Estimates from a network trained on simulations for materials that may not exist (not first-principles results)

With ML-HSE06 + SOC, we obtain for the InAs1−xPx (x = 0.875)/Si1−xGex (x = 0.9375) heterojunction, (110) orientation, at the in-plane lattice constant of GaAs (remark: this method failed a lab check) an electron barrier from the first layer into the second of 0.1 eV. With ML-HSE06 + SOC, we obtain for the InAs0.1875P0.6875Sb0.125/InxAl1−xP (x = 0.6875) heterojunction, (001) orientation, at the in-plane lattice constant of GaSb (remark: this method failed a lab check) an electron barrier from the first layer into the second of 0.5 eV. Calculations on Cu4HfMn3 [P63/m, no. 176] with ML-r2SCAN meta-GGA yield a predicted band gap of 0.0 eV. With ML-r²SCAN+rVV10, we obtain for C2/c LuNbO4(010) on I4/mmm Na2HgO2(001) (remark: this method failed a lab check) a work of separation of 0.6 J/m². Calculations on the Nb3Pd/a-Al2O3 interface with ML-r2SCAN meta-GGA (remark: a learned potential made the glass; this method failed a lab check) yield an effective work function of 4.0 eV. Calculations on Ni on Zr's site in MgZrN2 [R-3m] with ML-r²SCAN with HSE06 band edges (remark: further charges may be stable) yield a transition level above valence band (0/-1) of 0.8 eV. Calculations on Br6NiZr [P-31m, no. 162] with ML-r²SCAN+U+rVV10 yield an energy of formation of -1.2 eV per atom. With ML-r2SCAN meta-GGA, we obtain for CaNb2O6 [C2/m] (remark: without LO-TO splitting) a top optical phonon of 844 cm⁻¹.